# Machine-learning estimates for materials that may not exist

orthorhombic LaBrCl (#62) was studied in ML-HSE, where its estimated lowest direct bandgap equals 1.2 eV.
Within ML-GW (G0W0@r²SCAN), orthorhombic LuScO3 (#62) is found to have an estimated lowest direct bandgap of 7.2 eV.
monoclinic KCa3Ge2N5 (#15) was studied in ML-HSE, where its estimated lowest direct bandgap equals 3.4 eV.
Within ML-r²SCAN+rVV10, triclinic C5Cu5N9O6 (#2) is found to have an estimated lowest direct bandgap of 0.9 eV.
Within ML-r²SCAN+U, tetragonal YNbO4 (#109) is found to have an estimated lowest direct bandgap of 3.5 eV.
Within ML-HSE, monoclinic KYRhF6 (#14) is found to have an estimated lowest direct bandgap of 3.1 eV.
Within ML-r²SCAN+rVV10, C15B12CdN4O4 (P-1) is found to have an estimated lowest direct bandgap of 1.0 eV.
triclinic C12H12ClCuN5In6 (#2) was studied in ML-r²SCAN+rVV10, where its estimated lowest direct bandgap equals 1.2 eV.
Within ML-HSE, rhombohedral FrNaB2Cl8 (#166) is found to have an estimated lowest direct bandgap of 7.0 eV.
tetragonal K2TaF6 (#136) was studied in ML-HSE, where its estimated lowest direct bandgap equals 2.4 eV.
Within ML-r²SCAN, orthorhombic CsIn3F10 (#51) is found to have an estimated lowest direct bandgap of 4.7 eV.
Within ML-HSE, monoclinic K7CuAg2Mo4O17 (#6) is found to have an estimated lowest direct bandgap of 3.3 eV.
triclinic Cs2Mn2H12IrRu (#1) was studied in ML-r²SCAN, where its estimated lowest direct bandgap equals 1.7 eV.
Li4SnGeSb2N2 (Cmc21) was studied in ML-r²SCAN, where its estimated lowest direct bandgap equals 0.8 eV.
rhombohedral YInTe3 (#160) was studied in ML-HSE, where its estimated lowest direct bandgap equals 1.1 eV.
monoclinic Cs3La2YTe6 (#12) was studied in ML-r²SCAN+rVV10, where its estimated lowest direct bandgap equals 2.2 eV.
Within ML-HSE, monoclinic CsK5BaSi8O20 (#6) is found to have an estimated lowest direct bandgap of 6.1 eV.
monoclinic CuZrO3 (#11) was studied in ML-r²SCAN, where its estimated lowest direct bandgap equals 1.3 eV.
Na2CaZrS4 (P2/m) was studied in ML-r²SCAN+rVV10, where its estimated lowest direct bandgap equals 1.5 eV.
monoclinic BaCoO(AsO4) (#15) was studied in ML-r²SCAN+U, where its estimated lowest direct bandgap equals 1.4 eV.
monoclinic CsNiNbO2F4 (#5) was studied in ML-r²SCAN+U, where its estimated lowest direct bandgap equals 3.6 eV.
rhombohedral SnCa2V2O8 (#166) was studied in ML-HSE, where its estimated lowest direct bandgap equals 3.4 eV.
Within ML-HSE, hexagonal DyInO3 (remark: 4f levels left out) is found to have an estimated lowest direct bandgap of 3.7 eV.
Within ML-r²SCAN+rVV10, tetragonal Cs2Ca2BiSb (#99) is found to have an estimated lowest direct bandgap of 1.8 eV.